Calculated results with some random noise added

formula & symmetry & system & theory & remark & result \\
\hline
cubic diamond (C) & - & nearest-neighbor pair of interstitial H and Be replacing a C atom & approximate HSE06 & at or just beyond a band edge in HSE06 & +1/0 ionization level above the VBM -0.39 eV \\
4H-SiC & - & vacancy on the Si site paired with an O_i interstitial & approximate HSE06 & v_Si–O_i(0) can rearrange into a lower defect; v_Si–O_i can rearrange into a lower defect & (+1/0) level measured from the valence band maximum 0.62 eV \\
monoclinic HfO2 & - & Ba replacing a Hf atom paired with Ba at a Hf site & approximate HSE06 & the host may rearrange around Ba_Hf(0) & binding energy of the neutral pair 1.88 eV \\
cubic Y2O3 & Ia-3 & Hf_Y-V_Y complex & approximate HSE06 & the host may rearrange around Hf_Y–v_Y(+1) & binding energy of the complex formed via Hf_Y(+1) + v_Y(0) → Hf_Y–v_Y(+1) 0.4 eV \\
ZrSiO4 & I41/amd & interstitial Ge atoms in the 0 charge state, zircon-type & approximate r2SCAN & - & migration energy (along [0 0 1]) 0.11 eV \\
β-Ga2O3 & C2/m & Be_Ga-Ga_i pair & approximate HSE06 & Be_Ga–Ga_i(+2) has rearranged away from the named sites & complex binding energy, Be_Ga(-1) + Ga_i(+3) → Be_Ga–Ga_i(+2) 2.79 eV \\
InGaZnO4 & P2/m & Ga on Zn's site next to Sn on In's site, an ordered alloy & approximate HSE06 & - & E_B (neutral) -0.58 eV \\
monoclinic ZrO2 & - & nearest-neighbor pair of Nb replacing a Zr atom and Ge replacing a Zr atom & approximate HSE06 & - & energy released by the reaction Ge_Zr(-2) + Nb_Zr(+1) → Ge_Zr–Nb_Zr(-1) 0.54 eV \\